Surrogate-model predictions

ML-predicted HSE06 run on bixbyite In2O3 (Ia-3), nearest-neighbor pair of a lithium interstitial and phosphorus on the oxygen site finished: reaction energy gain for P_O(+5) + Li_i(+1) → P_O–Li_i(+6) = -1.41 eV